Estimates, from a fitted model

# ML-estimated shear modulus μ [GPa]; ML-estimated enthalpy of formation [eV per atom]; ML-estimated hardness [GPa]
Ba2YPd3O7 (barium yttrium palladium oxide), 53, -2.10, 6.7
Mg0.9Fe0.1O2H2, 37, -1.81, 2.8
Yb2Ir4Pd, 64, -0.62, 5.2
BeGeAs2, 55, -0.21, 9
Ce-Ni-Ga-Al compound CeNiGa5.4Al0.6, 45, -0.49, 4.3
titanium dicarbide (TiC2), 130, -0.37, 25
Ni2SiS4, 40, -0.63, 4.3
B2GeH2O5, 23, -1.88, 4.7
Mn0.9604Pb0.0196Mg0.01Ca0.01CO3, 46, -1.85, 2.3
Cd-Sn compound Cd2Sn, 16, -0.01, 1.1
Zr0.15Ti0.85B1.97 (zirconium titanium boride), 250, -1.07, 26
Ca0.9Ba0.1MgSi2O6, 71, -3.33, 7.7
TmNbB4 (thulium niobium boride), 210, -0.86, 20
La3Ge6N11, 77, -0.71, 13
FeTiSb2Ni2, 57, -0.41, 5.7
Ag3P, 25, 0.03, 1.9
Mn6Sn5Co, 50, -0.12, 4.3
RbCo0.94Ni0.06F3, 37, -2.64, 2.5
Er2Cu1.75Rh0.15Mg, 19, -0.29, 3.4
Mn-Ga-Ru compound MnGaRu2 (No. 225), 120, -0.29, 7.2
Au6TiDy6Ba3O23, 48, -2.36, 6.5
Nd-Ti-Ag compound NdTi3Ag, 31, -0.05, 3.0
Y2MnO4 (yttrium manganese oxide), 59, -3.40, 6.9
MnSePbO6, 44, -1.28, 4.4